Machine-learning estimates, not calculations

TiB$_2$(0001) [P6/mmm] on a SrO$_2$(001) [I4/mmm] substrate by ML-estimated r2SCAN+rVV10 (remark: this method failed a lab check: work of separation) → work of separation 7.88 J/m²
Pr(0001) [P6$_3$/mmc] on a CaSc$_2$O$_4$(100) [Pnma] substrate by ML-estimated r2SCAN+rVV10 (remark: this method failed a lab check: work of separation) → work of separation 1.32 J/m²
Be(10$\bar{1}$1) [P6$_3$/mmc] on a Ba$_2$NF(0001) [R$\bar{3}$m] substrate by ML-estimated r2SCAN+rVV10 (remark: this method failed a lab check: work of separation) → work of separation 1.13 J/m²
MgAg(100) [Pm$\bar{3}$m] on a RuAl$_2$(001) [Fddd] substrate by ML-estimated r2SCAN+rVV10 (remark: this method failed a lab check: work of separation) → work of separation 2.25 J/m²
ThN(100) [Fm$\bar{3}$m] on a V$_2$C(111) [Pbcn] substrate by ML-estimated r2SCAN+rVV10 → work of separation 2.67 J/m²
InP(110) [F$\bar{4}$3m] on a TiS$_3$(10$\bar{1}$) [P2$_1$/m] substrate by ML-estimated r2SCAN+rVV10 → work of separation 0.49 J/m²
Ag$_5$SbS$_4$(010) [Cmc2$_1$] on an Ag$_2$BaS$_2$(0001) [P$\bar{3}$m1] substrate by ML-estimated r2SCAN+rVV10 → work of separation 0.48 J/m²
Fm-3m Ag(110) on I4/mcm Nb5Ge3(110) by ML-estimated r2SCAN+rVV10 → work of separation 2.54 J/m²
V$_3$B$_2$(201) [P4/mbm] on a Ni$_3$S$_2$(10$\bar{1}$1) [R32] substrate by ML-estimated r2SCAN+rVV10 → work of separation 3.18 J/m²
Pm-3m ScAl3(110) on I-42d ZnSnP2(110) by ML-estimated r2SCAN+rVV10 (remark: this method failed a lab check: work of separation) → work of separation 1.95 J/m²
Au(100) [Fm$\bar{3}$m] on a TbVO$_4$(110) [I4$_1$/amd] substrate by ML-estimated r2SCAN+rVV10 (remark: this method failed a lab check: work of separation) → work of separation 0.62 J/m²
Cmcm BaPd(010) on Pnma Ca2Ge(100) by ML-estimated r2SCAN+rVV10 (remark: this method failed a lab check: work of separation) → work of separation 1.06 J/m²
Ta$_2$AlC(0001) [P6$_3$/mmc] on a HfW$_2$(111) [Fd$\bar{3}$m] substrate by ML-estimated r2SCAN+rVV10 → work of separation 6.74 J/m²
ScSe(100) [Fm$\bar{3}$m] on a ZrSi$_2$(001) [Cmcm] substrate by ML-estimated r2SCAN+rVV10 → work of separation 1.74 J/m²
LaPb$_3$(110) [Pm$\bar{3}$m] on a Fe$_3$O$_4$(110) [Fd$\bar{3}$m] substrate by ML-estimated r2SCAN+rVV10 → work of separation 1.65 J/m²
FePd(001) [P4/mmm] on an YOF(0001) [R$\bar{3}$m] substrate by ML-estimated r2SCAN+rVV10 (remark: this method failed a lab check: work of separation) → work of separation 0.99 J/m²
Rh(100) [Fm$\bar{3}$m] on a MgAu(100) [Pm$\bar{3}$m] substrate by ML-estimated r2SCAN+rVV10 → work of separation 3.69 J/m²
La$_2$Hf$_2$O$_7$(110) [Fd$\bar{3}$m] on a CdSe(110) [F$\bar{4}$3m] substrate by ML-estimated r2SCAN+rVV10 → work of separation 0.51 J/m²
FePt(100) [P4/mmm] on a NiSb(10$\bar{1}$0) [P6$_3$/mmc] substrate by ML-estimated r2SCAN+rVV10 → work of separation 2.56 J/m²
Y$_6$WO$_{12}$(10$\bar{1}$1) [R$\bar{3}$] on a RbLuSe$_2$(0001) [R$\bar{3}$m] substrate by ML-estimated r2SCAN+rVV10 → work of separation 0.48 J/m²
Pm-3m Ti3AlN(100) on Fm-3m SrO(100) by ML-estimated r2SCAN+rVV10 (remark: this method failed a lab check: work of separation) → work of separation 1.05 J/m²
C2/m Pt3Si(110) on Pm-3m ZrIr3(111) by ML-estimated r2SCAN+rVV10 → work of separation 4.74 J/m²
P63/mmc Sr(10-10) on I4/mcm V5Si3(110) by ML-estimated r2SCAN+rVV10 → work of separation 2.14 J/m²
YCuS$_2$(001) [Pnma] on a SrZnF$_4$(112) [I4$_1$/a] substrate by ML-estimated r2SCAN+rVV10 → work of separation 0.63 J/m²
P63/mcm Y5Ge3(10-10) on Fm-3m BaF2(110) by ML-estimated r2SCAN+rVV10 (remark: this method failed a lab check: work of separation) → work of separation 1.12 J/m²
NbN(10$\bar{1}$2) [P$\bar{6}$m2] on an AgGaS$_2$(101) [I$\bar{4}$2d] substrate by ML-estimated r2SCAN+rVV10 (remark: this method failed a lab check: work of separation) → work of separation 2.92 J/m²
Nb$_2$Se$_3$(10$\bar{1}$) [P2$_1$/m] on an Y$_2$C$_3$(110) [I$\bar{4}$3d] substrate by ML-estimated r2SCAN+rVV10 → work of separation 1.83 J/m²
Tc(10$\bar{1}$1) [P6$_3$/mmc] on a ZrAl$_3$(101) [I4/mmm] substrate by ML-estimated r2SCAN+rVV10 → work of separation 4.32 J/m²
P-62m Pd2Si(10-10) on R-3m Bi(01-12) by ML-estimated r2SCAN+rVV10 → work of separation 1.59 J/m²
Si$_3$Ge(110) [P$\bar{4}$m2] [diamond structure (100)] on a Xe(111) [Fm$\bar{3}$m] substrate by ML-estimated r2SCAN+rVV10 → work of separation 0.17 J/m²
Pnma NiGe(101) on Pnma MoGe2(001) by ML-estimated r2SCAN+rVV10 → work of separation 3.12 J/m²
P-6m2 ZrTe(10-10) on Pbca ZnSb(010) by ML-estimated r2SCAN+rVV10 (remark: this method failed a lab check: work of separation) → work of separation 0.3 J/m²